Throughout this document, values are a machine-learned model's estimates of what the named functional would produce, not calculations or measurements. Some random noise has been added.

The estimated r2SCAN segregation energy for interstitial Na at the junction of TaMoN and Ge(001) (remark: an idealized interface) is about -2.3 eV.
In the estimated r2SCAN description of an interstitial Ti atom at the interface of SiGe(001) with an overlayer of amorphous SrO (remark: an idealized interface; a learned potential made the glass), the interfacial segregation energy (energy at the preferred interface site, taking the semiconductor interior as zero) is -1.29 eV.
[estimated r2SCAN] The interfacial segregation energy for the Pd_i defect at the boundary between Ge(001) and a film of Ni2Si (remark: an idealized interface) is -1.74 eV.
Within the estimated r2SCAN approximation, the segregation energy (negative when the best interface site is more stable than a site inside the semiconductor) for Ti5Ge3 (Mn5Si3 type) on SiGe(110) with the P-on-Si substitution at the interface (remark: an idealized interface) takes the value -1.47 eV.
We consider an interstitial F atom at the interface of amorphous Al2Hf2O7 on Si(001) (remark: an idealized interface; a learned potential made the glass), for which the estimated r2SCAN segregation energy per atom (most stable interface position minus a position inside the semiconductor) is -1.3 eV.
The dopant segregation energy (positive if the dopant prefers the semiconductor interior to every interface site) obtained with estimated r2SCAN for substitutional Bi on the Ge site at the junction of Cr and Ge(001) (remark: an idealized interface) is -1.6 eV.
For substitutional Bi located at the Si(001)/HfSn (relaxed from COD 2310242) boundary (remark: an idealized interface), estimated r2SCAN gives the minimum segregation energy (interface minus semiconductor interior, at the most favourable site) as -1.1 eV.
The estimated r2SCAN data give the bulk-to-interface segregation energy for the Ag_i defect in the interfacial region of Rh2Si (Co2Si type)/Si(111) (remark: an idealized interface) as about -2.7 eV.
Estimated r2SCAN | an interface between Pd3Sn (relaxed from COD 9004160) and SiGe(001) containing an interstitial Mn atom (remark: an idealized interface) | best-site segregation energy (interface minus semiconductor interior) | -1.7 eV
If estimated r2SCAN is used for C on a host lattice site at the Si(001) face beneath a layer of NbCrN (remark: an idealized interface), the resulting segregation energy (minimum dopant energy over interface sites minus its energy within the semiconductor) is about -0.5 eV.
Here the segregation energy (final minus initial energy as the dopant leaves the semiconductor interior for the best interface site) for Mo on Ge(111) with Zn on a host lattice site at the interface (remark: an idealized interface) is given by estimated r2SCAN as about -1.1 eV.
The energy of segregation (dopant at the optimal interface site minus dopant in the semiconductor) that estimated r2SCAN assigns to one W atom in an interstitial position in the interfacial region of YB2 (relaxed from COD 1510853)/Ge(001) (remark: an idealized interface) is about -2.84 eV.
For an extra Zn atom between lattice sites at the interface between Ag and Si(110) (remark: an idealized interface), the segregation energy (negative when the best interface site is more stable than a site inside the semiconductor) at the estimated r2SCAN level of theory is -2.02 eV.
Modelling NiP on Si(110) with an extra Mn atom between lattice sites at the interface (remark: an idealized interface) with estimated r2SCAN, one finds that the segregation energy (final minus initial energy as the dopant leaves the semiconductor interior for the best interface site) is about -1.8 eV.
For interstitial C where Pt meets Si(111) (remark: an idealized interface), the interface segregation energy at the estimated r2SCAN level of theory is about -3.6 eV.
Within the estimated r2SCAN approximation, the energy of segregation (dopant at the optimal interface site minus dopant in the semiconductor) for Ag at an interstitial site at the interface of Tl (hcp) on Si(001) (remark: an idealized interface) takes the value about -1.9 eV.
For the interface segregation energy (referenced to the dopant inside the semiconductor, negative if the best interface site attracts it) of S occupying one Si site at an interface site in the Zr2Si (relaxed from COD 2310931)/Si(111) stack (remark: an idealized interface), estimated r2SCAN yields -2.36 eV.
